# Predictions of a model fitted to DFT (not simulated directly)

## In0.5625Al0.0625Ga0.375As/Al0.125Ga0.875P heterojunction, (001) orientation, at the in-plane lattice constant of InP
ML-HSE06+SOC results
remark: this method failed a lab check
VBO (In0.5625Al0.0625Ga0.375As relative to Al0.125Ga0.875P): 0.09 eV

## In0.375Ga0.625As/In0.1875Al0.25Ga0.5625As on GaAs(001)
ML-HSE06+SOC results
remark: this method failed a lab check
VBO (In0.375Ga0.625As relative to In0.1875Al0.25Ga0.5625As): 0.21 eV

## AlAs0.5625Sb0.4375/InP heterojunction, (001) orientation, at the in-plane lattice constant of GaSb
ML-HSE06+SOC results
remark: this method failed a lab check
VBO (AlAs0.5625Sb0.4375 relative to InP): 0.27 eV

## ZnO/In0.1875Al0.1875Ga0.625N on Mg0.125Zn0.875O(0001)
ML-HSE06+SOC results
remark: this method failed a lab check
VBO (ZnO relative to In0.1875Al0.1875Ga0.625N): 0.02 eV

## In0.5Ga0.5As/In0.0625Al0.5625Ga0.375As0.875P0.125 heterojunction, (001) orientation, at the in-plane lattice constant of GaAs
ML-HSE06+SOC results
remark: this method failed a lab check
VBO (In0.5Ga0.5As relative to In0.0625Al0.5625Ga0.375As0.875P0.125): 0.52 eV

## In0.25Ga0.75As0.25Sb0.75/In0.1875Al0.8125As0.875Sb0.125 on In0.75Al0.25As(001)
ML-HSE06+SOC results
remark: this method failed a lab check
VBO (In0.25Ga0.75As0.25Sb0.75 relative to In0.1875Al0.8125As0.875Sb0.125): 0.79 eV

## GaAs0.375Sb0.625/AlSb heterojunction, (110) orientation, at the in-plane lattice constant of InP
ML-HSE06+SOC results
remark: this method failed a lab check
VBO (GaAs0.375Sb0.625 relative to AlSb): 0.07 eV

## GaAs/In0.3125Al0.1875Ga0.5P heterojunction, (001) orientation, at the in-plane lattice constant of AlAs0.4375P0.5625
ML-HSE06+SOC results
remark: this method failed a lab check
VBO (GaAs relative to In0.3125Al0.1875Ga0.5P): 0.66 eV

## Al0.1875Ga0.8125As0.375P0.625/Al0.625Ga0.375As heterojunction, (110) orientation, at the in-plane lattice constant of GaAs
ML-HSE06+SOC results
remark: this method failed a lab check
VBO (Al0.1875Ga0.8125As0.375P0.625 relative to Al0.625Ga0.375As): 0.05 eV

## Al0.0625Ga0.9375As/In0.125Al0.875As0.375P0.625 on GaAs(110)
ML-HSE06+SOC results
remark: this method failed a lab check
VBO (Al0.0625Ga0.9375As relative to In0.125Al0.875As0.375P0.625): 0.69 eV

## Al0.5625Ga0.4375N/In0.125Al0.875N heterojunction, (0001) orientation, at the in-plane lattice constant of In0.375Ga0.625N
ML-HSE06+SOC results
remark: this method failed a lab check
VBO (Al0.5625Ga0.4375N relative to In0.125Al0.875N): 0.15 eV

## In0.375Ga0.625P/GaAs0.875Sb0.125 heterojunction, (110) orientation, at the in-plane lattice constant of ZnSe
ML-HSE06+SOC results
remark: this method failed a lab check
VBO (In0.375Ga0.625P relative to GaAs0.875Sb0.125): -0.69 eV

## Zn0.1875Cd0.8125Se/In0.375Al0.625As0.5625Sb0.4375 heterojunction, (001) orientation, at the in-plane lattice constant of Zn0.375Cd0.625Se
ML-HSE06+SOC results
remark: this method failed a lab check
VBO (Zn0.1875Cd0.8125Se relative to In0.375Al0.625As0.5625Sb0.4375): -1.04 eV

## In0.3125Ga0.6875Sb/In0.3125Al0.6875P heterojunction, (001) orientation, at the in-plane lattice constant of GaSb
ML-HSE06+SOC results
remark: this method failed a lab check
VBO (In0.3125Ga0.6875Sb relative to In0.3125Al0.6875P): 1.03 eV

## Al0.75Ga0.25As/GaP on Al0.5625Ga0.4375P(001)
ML-HSE06+SOC results
remark: this method failed a lab check
VBO (Al0.75Ga0.25As relative to GaP): 0.25 eV

## Al0.9375Ga0.0625As0.375P0.625/In0.25Al0.1875Ga0.5625P heterojunction, (001) orientation, at the in-plane lattice constant of GaAs
ML-HSE06+SOC results
remark: this method failed a lab check
VBO (Al0.9375Ga0.0625As0.375P0.625 relative to In0.25Al0.1875Ga0.5625P): -0.22 eV

## In0.3125Al0.6875Sb/In0.125Al0.875Sb heterojunction, (001) orientation, at the in-plane lattice constant of GaSb
ML-HSE06+SOC results
remark: this method failed a lab check
VBO (In0.3125Al0.6875Sb relative to In0.125Al0.875Sb): 0.14 eV

## GaSb/Al0.8125Ga0.1875Sb heterojunction, (001) orientation, at the in-plane lattice constant of InAs
ML-HSE06+SOC results
remark: this method failed a lab check
VBO (GaSb relative to Al0.8125Ga0.1875Sb): 0.36 eV

## AlAs/InP heterojunction, (001) orientation, at the in-plane lattice constant of ZnS0.5Se0.5
ML-HSE06+SOC results
remark: this method failed a lab check
VBO (AlAs relative to InP): -0.24 eV

## AlSb/Hg0.375Zn0.1875Cd0.3125Mg0.125Se on InP(001)
ML-HSE06+SOC results
remark: this method failed a lab check
VBO (AlSb relative to Hg0.375Zn0.1875Cd0.3125Mg0.125Se): 1.08 eV

## InAs/In0.125Al0.125Ga0.75Sb heterojunction, (001) orientation, at the in-plane lattice constant of GaSb
ML-HSE06+SOC results
remark: this method failed a lab check
VBO (InAs relative to In0.125Al0.125Ga0.75Sb): -0.57 eV

## Cd0.3125Mg0.6875Se/InAs0.75Sb0.25 heterojunction, (001) orientation, at the in-plane lattice constant of InP
ML-HSE06+SOC results
remark: this method failed a lab check
VBO (Cd0.3125Mg0.6875Se relative to InAs0.75Sb0.25): -1.83 eV

## GaAs0.1875Sb0.8125/In0.375Ga0.625As0.3125Sb0.6875 heterojunction, (001) orientation, at the in-plane lattice constant of GaSb
ML-HSE06+SOC results
remark: this method failed a lab check
VBO (GaAs0.1875Sb0.8125 relative to In0.375Ga0.625As0.3125Sb0.6875): 0.07 eV

## Cd0.1875Zn0.8125O/Al0.9375Ga0.0625N heterojunction, (0001) orientation, at the in-plane lattice constant of GaN
ML-HSE06+SOC results
remark: this method failed a lab check
VBO (Cd0.1875Zn0.8125O relative to Al0.9375Ga0.0625N): 0.70 eV

## Zn0.8125Cd0.1875S0.1875Se0.8125/In0.0625Al0.9375As0.5625P0.4375 heterojunction, (001) orientation, at the in-plane lattice constant of In0.1875Al0.8125P
ML-HSE06+SOC results
remark: this method failed a lab check
VBO (Zn0.8125Cd0.1875S0.1875Se0.8125 relative to In0.0625Al0.9375As0.5625P0.4375): -0.30 eV

## Al0.0625Ga0.9375As/In0.625Ga0.375As0.5P0.5 heterojunction, (001) orientation, at the in-plane lattice constant of GaAs
ML-HSE06+SOC results
remark: this method failed a lab check
VBO (Al0.0625Ga0.9375As relative to In0.625Ga0.375As0.5P0.5): 0.03 eV

## In0.375Ga0.625As0.9375Sb0.0625/Al0.8125Ga0.1875As0.625Sb0.375 on AlAs0.6875Sb0.3125(001)
ML-HSE06+SOC results
remark: this method failed a lab check
VBO (In0.375Ga0.625As0.9375Sb0.0625 relative to Al0.8125Ga0.1875As0.625Sb0.375): 0.11 eV

## Ge/Hg0.0625Zn0.9375Se0.9375Te0.0625 on GaAs(001)
ML-HSE06+SOC results
remark: this method failed a lab check
VBO (Ge relative to Hg0.0625Zn0.9375Se0.9375Te0.0625): 1.21 eV

## In0.0625Ga0.9375N/GaN on Al0.875Ga0.125N(0001)
ML-HSE06+SOC results
remark: this method failed a lab check
VBO (In0.0625Ga0.9375N relative to GaN): 0.10 eV

## ZnS0.6875Te0.3125/GaAs heterojunction, (001) orientation, at the in-plane lattice constant of GaAs
ML-HSE06+SOC results
remark: this method failed a lab check
VBO (ZnS0.6875Te0.3125 relative to GaAs): -0.53 eV

## In0.9375Ga0.0625P/In0.25Ga0.75As0.75P0.25 on GaAs(001)
ML-HSE06+SOC results
remark: this method failed a lab check
VBO (In0.9375Ga0.0625P relative to In0.25Ga0.75As0.75P0.25): -0.27 eV

## In0.25Al0.75As0.125P0.875/Al0.1875Ga0.8125P heterojunction, (001) orientation, at the in-plane lattice constant of Al0.1875Ga0.8125As
ML-HSE06+SOC results
remark: this method failed a lab check
VBO (In0.25Al0.75As0.125P0.875 relative to Al0.1875Ga0.8125P): -0.37 eV